Surrogate-model predictions for materials that may not exist (not calculations).

| formula | symmetry | system | method | remark | result |
|---|---|---|---|---|---|
| GaAl2P3 | Cc | Si on Ga's site, in the growth that favours it most | ML-r2SCAN with HSE06 band edges | further charges may be stable | E_form (E_F at midgap) -0.05 eV |
| TaI₂Cl₂ | Immm | interstitial hydrogen atom (Hᵢ) | an ML model of the study of a defect (r2SCAN+rVV10, against HSE06's band edges) | further charges may be stable | defect formation energy E_f (E_F at midgap, most favorable chemical potentials) 1.60 eV |
| BaSi₄O₉ | P321 | chlorine on the oxygen site (Cl_O), under the most favorable growth conditions for the defect | ML-r2SCAN with HSE06 band edges | further charges may be stable | E_form (E_F at midgap) 2.16 eV |
| MgSiAsP | I2₁2₁2₁ | interstitial gold atom (Auᵢ) | an ML model of the study of a defect (r2SCAN, against HSE06's band edges) | further charges may be stable | defect formation energy E_f (E_F at midgap, most favorable chemical potentials) 1.47 eV |
| ordered Mg₀.₅Cd₀.₅GeP₂ | I4̄ | germanium antisite on the magnesium site (Ge_Mg), under the most favorable growth conditions for the defect | ML-r2SCAN with HSE06 band edges | further charges may be stable | E_form (E_F at midgap) 1.16 eV |
| Li₆ZnO₄ | P4₂/nmc | fluorine on the oxygen site (F_O) | an ML model of the study of a defect (r2SCAN+rVV10, against HSE06's band edges) | further charges may be stable | defect formation energy E_f (E_F at midgap, most favorable chemical potentials) 0.69 eV |
| ordered Sb₂Se₂.₂₅S₀.₇₅ | P1̄ | bromine on the selenium site (Br_Se) | an ML model of the study of a defect (r2SCAN+rVV10, against HSE06's band edges) | further charges may be stable | defect formation energy E_f (E_F at midgap, most favorable chemical potentials) 0.18 eV |
| Ag2ZnSiTe4 | I-4 | Al on Si's site, in the growth that favours it most | ML-r2SCAN+rVV10 with HSE06 band edges | further charges may be stable | E_form (E_F at midgap) -0.14 eV |
| TlFe₂S₃ | P2₁/m | thallium antisite on the sulfur site (Tl_S), under the most favorable growth conditions for the defect | ML-r2SCAN+rVV10 with HSE06 band edges | further charges may be stable | E_form (E_F at midgap) 1.82 eV |
| ordered Cd₀.₄Zn₀.₆S | R3m | sulfur self-interstitial (Sᵢ), under the most favorable growth conditions for the defect | ML-r2SCAN+rVV10 with HSE06 band edges | further charges may be stable | E_form (E_F at midgap) 1.42 eV |
| Ba2Ge2S5 | P21/c | F on S's site, in the growth that favours it most | ML-r2SCAN+rVV10 with HSE06 band edges | further charges may be stable | E_form (E_F at midgap) 0.98 eV |
| Au₃NbTe₄ | P4̄3m | antimony on the tellurium site (Sb_Te), under the most favorable growth conditions for the defect | ML-r2SCAN+rVV10 with HSE06 band edges | further charges may be stable | E_form (E_F at midgap) 0.54 eV |
| RuP₃ | P1̄ | interstitial lithium atom (Liᵢ), under the most favorable growth conditions for the defect | ML-r2SCAN with HSE06 band edges | further charges may be stable | E_form (E_F at midgap) 1.07 eV |
| monoclinic Au<sub>2</sub>SnSe<sub>3</sub> | Cc | Dy dopant on a Sn site, in the growth environment that most promotes this defect | ML-r2SCAN+rVV10 with HSE06 band edges | further charges may be stable | E_form (E_F at midgap) 1.58 eV |
| MgBeSn₂Sb₄ | I4̄ | interstitial hydrogen atom (Hᵢ) | an ML model of the study of a defect (r2SCAN+rVV10, against HSE06's band edges) | further charges may be stable | defect formation energy E_f (E_F at midgap, most favorable chemical potentials) 1.74 eV |
| SrCaMnO₄ | Pbcn | interstitial boron atom (Bᵢ) | an ML model of the study of a defect (r2SCAN, against HSE06's band edges, with one trapped carrier's self-interaction removed) | further charges may be stable | defect formation energy E_f (E_F at midgap, most favorable chemical potentials) 1.34 eV |
| RbGdS₂ | R3̄m | interstitial hydrogen atom (Hᵢ), under the most favorable growth conditions for the defect | ML-r2SCAN+rVV10 with HSE06 band edges | further charges may be stable | E_form (E_F at midgap) 1.64 eV |
| Na2Ta4O11 | R-3c | Na on Ta's site, in the growth that favours it most | ML-r2SCAN with HSE06 band edges | further charges may be stable | E_form (E_F at midgap) 3.78 eV |
| ZnSnN2 | Pna21 | Li on Zn's site | an ML model of the study of a defect (r2SCAN, against HSE06's band edges, with one trapped carrier's self-interaction removed) | further charges may be stable | defect formation energy E_f (E_F at midgap, most favorable chemical potentials) 1.71 eV |
| BaS | Fm-3m | interstitial Ba, in the growth that favours it most | ML-r2SCAN with HSE06 band edges | further charges may be stable | E_form (E_F at midgap) 1.28 eV |
| Ca₂CrO₅ | C2/m | phosphorus on the chromium site (P_Cr) | an ML model of the study of a defect (r2SCAN, against HSE06's band edges, with one trapped carrier's self-interaction removed) | further charges may be stable | defect formation energy E_f (E_F at midgap, most favorable chemical potentials) 0.89 eV |
| ZnSnO₃ | R3c | interstitial magnesium atom (Mgᵢ) | an ML model of the study of a defect (r2SCAN, against HSE06's band edges) | further charges may be stable | defect formation energy E_f (E_F at midgap, most favorable chemical potentials) -0.78 eV |
| ordered ZnSe₀.₈₇₅S₀.₁₂₅ | F4̄3m | phosphorus on the sulfur site (P_S) | an ML model of the study of a defect (r2SCAN, against HSE06's band edges) | further charges may be stable | defect formation energy E_f (E_F at midgap, most favorable chemical potentials) 0.30 eV |
| GeS2 | Pmc21 | Cl on S's site, in the growth that favours it most | ML-r2SCAN+rVV10 with HSE06 band edges | further charges may be stable | E_form (E_F at midgap) 0.90 eV |